Estimates for ideal, clean interfaces

Q: What does ML-r2SCAN+rVV10 give for P63/mmc Ta4AlC3(0001) on P63/mcm Zr5Si3(0001)?
A: The work of separation per unit area is 4.52 J/m^2.

Task: estimate the ML-r2SCAN+rVV10 result for a film of Td-TaIrTe4 (001) on CaF2-type NiSi2 (111).
Answer: work of separation per unit area 0.57 J/m^2

Task: estimate the ML-r2SCAN+rVV10 result for a film of rhombohedral Bi (0001) on orthorhombic SrBi2Ta2O9 (100) (remark: this method failed a lab check: work of separation).
Answer: work of separation per unit area 0.42 J/m^2

Q: What does ML-r2SCAN+rVV10 give for R-3m LiPb(01-12) on Fm-3m TiC(100)?
A: The work of separation per unit area is 1.25 J/m^2.

Q: What does ML-r2SCAN+rVV10 give for a film of cubic ZrMo2 (100) on hexagonal NiSb (10-11)?
A: The work of separation per unit area is 3.65 J/m^2.

Q: What does ML-r2SCAN+rVV10 give for R-3m CaGa2As2(11-20) on F-43m AlAs(110)?
A: The work of separation per unit area is 0.93 J/m^2.

Q: What does ML-r2SCAN+rVV10 give for a film of tetragonal AgGaS2 (101) on orthorhombic Sr2Ta2O7 (010)?
A: The work of separation per unit area is 0.48 J/m^2.

Task: estimate the ML-r2SCAN+rVV10 result for a film of orthorhombic PbO (100) on monoclinic Sr2B2O5 (101).
Answer: work of separation per unit area 0.53 J/m^2

Q: What does ML-r2SCAN+rVV10 give for Pm-3m ScAl3(110) on P3121 BaZnO2(10-12) (remark: this method failed a lab check: work of separation)?
A: The work of separation per unit area is 2.28 J/m^2.

Task: estimate the ML-r2SCAN+rVV10 result for a film of orthorhombic BaCl2 (001) on hexagonal BeO (0001)A.
Answer: work of separation per unit area 0.63 J/m^2

Q: What does ML-r2SCAN+rVV10 give for a film of D03 Fe3Si (100) on orthorhombic KO (111) (remark: this method failed a lab check: work of separation)?
A: The work of separation per unit area is 0.42 J/m^2.

Q: What does ML-r2SCAN+rVV10 give for a film of cubic Ge (100) on cubic SrZrO3 (110)?
A: The work of separation per unit area is 1.22 J/m^2.

Task: estimate the ML-r2SCAN+rVV10 result for a film of trigonal CaMg2Sb2 (10-11) on tetragonal MgH2 (110).
Answer: work of separation per unit area 0.52 J/m^2

Task: estimate the ML-r2SCAN+rVV10 result for a film of rhombohedral NaTlO2 (10-14) on cubic CoAl2O4 (110).
Answer: work of separation per unit area 1.12 J/m^2

Task: estimate the ML-r2SCAN+rVV10 result for a film of orthorhombic Cu2SnTe3 (101) on hexagonal Pr (0001).
Answer: work of separation per unit area 1.92 J/m^2

Q: What does ML-r2SCAN+rVV10 give for a film of γ-Ni (100) on hexagonal WC (11-20)?
A: The work of separation per unit area is 4.78 J/m^2.

Task: estimate the ML-r2SCAN+rVV10 result for a film of γ-Ni (100) on orthorhombic CaCl2 (100) (remark: this method failed a lab check: work of separation).
Answer: work of separation per unit area 0.72 J/m^2

Task: estimate the ML-r2SCAN+rVV10 result for a film of tetragonal NbAs (101) on hexagonal Tm (0001).
Answer: work of separation per unit area 3.78 J/m^2

Q: What does ML-r2SCAN+rVV10 give for I-42d SiO2(110) on P42/nmc ZrO2(001)?
A: The work of separation per unit area is 2.8 J/m^2.

Task: estimate the ML-r2SCAN+rVV10 result for Cmcm NiB(111) on Fm-3m BaF2(111) (remark: this method failed a lab check: work of separation).
Answer: work of separation per unit area 0.6 J/m^2

Q: What does ML-r2SCAN+rVV10 give for Al3Sc(111) on Sr2TiO4(001) (K2NiF4 structure) (remark: this method failed a lab check: a work of adhesion's change between two substrates)?
A: The interface separation energy is 0.99 J/m^2.

Q: What does ML-r2SCAN+rVV10 give for the Y (0001)/spinel-type ZnGa2O4 (001) interface (remark: this method failed a lab check: a work of adhesion's change between two substrates)?
A: The interface separation energy is 2.48 J/m^2.

Q: What does ML-r2SCAN+rVV10 give for a film of tetragonal YSi2 (001) on hexagonal Tc (10-10)?
A: The work of separation per unit area is 4.23 J/m^2.

Q: What does ML-r2SCAN+rVV10 give for a film of orthorhombic Ag3Sn (100) on cubic MgRh2O4 (111) (remark: this method failed a lab check: work of separation)?
A: The work of separation per unit area is 1.88 J/m^2.